## Al$_{2}$Ag$_{4}$La$_{3}$ (space group C2/m, No. 12)
ML-r2SCAN meta-GGA results
estimated energy gap: 0.00 eV

## S bilayer
ML-r2SCAN+rVV10 results
remark: this method failed a lab check
work of separation: 0.266 J/m²

## LiBa8Mn15Sb16 (space group Cm)
ML-HSE06 hybrid DFT results
estimated energy gap: 0.48 eV

## K4RhIr3S8 (space group R-3m)
ML-HSE06 hybrid DFT results
ΔH$_{f}$: -0.88 eV per atom

## Ag$_{3}$Pd$_{2}$La$_{3}$ (space group Cmcm, No. 63)
ML-r2SCAN meta-GGA results
estimated energy gap: 0.00 eV

## ZnSnAsP (space group Cc), (010) surface, from the bulk band edges
ML-r2SCAN meta-GGA results
IP: 5.13 eV

## ZrO$_{2}$ with a Lu$_{3}$Ag overlayer, with 4.5 O/nm² at the interface
ML-r2SCAN meta-GGA results
remark: a learned potential made the glass; this method failed a lab check
effective work function: 3.47 eV

## a-Si$_{0.59}$Ta$_{0.3}$Al$_{0.11}$O$_{x}$
an ML model of a learned potential results
density: 3.66 g/cm3

## Ni$_{3}$B$_{2}$P$_{2}$O$_{11}$ (space group P2$_{1}$/c, No. 14), (110) surface plane, from the bulk band edges
ML-r2SCAN+U results
IP: 8.16 eV

## Lu$_{2}$PIn (space group P4/mmm, No. 123)
ML-r2SCAN+rVV10 results
ΔH$_{f}$: -1.07 eV per atom

## a-LaGaO$_{x}$ (La:Ga = 89:11)
ML-r2SCAN+rVV10 results
remark: a learned potential made the glass
density: 6.12 g/cm3

## Sn (100)/CaF$_{2}$ (110) stack
ML-r2SCAN+rVV10 with HSE06 band edges results
n-type SBH: 4.35 eV

## Sr3TiO6 (space group Cmc21)
ML-r2SCAN meta-GGA results
remark: without LO-TO splitting
highest Γ-point phonon frequency: 860 cm⁻¹

## Fe$_{6}$MnV$_{5}$ (space group Cmmm, No. 65), neutral vanadium monovacancy, at the V-rich extreme
ML-r2SCAN meta-GGA results
formation enthalpy: 2.32 eV

## ZnIn2SnP4 (space group I-4), (101) surface, from the bulk band edges
ML-r2SCAN meta-GGA results
IP: 5.17 eV

## monolayer GeSe on VSe2
ML-r2SCAN+rVV10 with HSE06 band edges results
remark: this method failed a lab check
n-type SBH: 1.68 eV